Rough figures, taken from calculations and perturbed at random

With approximate r2SCAN, we obtain for P_{i} diffusion in zinc-blende gallium(III) arsenide [F-43m] (-1 charge state) an E_mig for 3D diffusion of 1.3 eV. Calculations on As_{i} diffusion in zinc-blende boron nitride [F-43m] (+5 charge state) with approximate HSE06 (remark: In r2SCAN a form with the displaced host atom further from the guest, or the host further rearranged, lies up to 1.0 eV below the lowest compact form) yield an E_mig for 3D diffusion of 7.58 eV.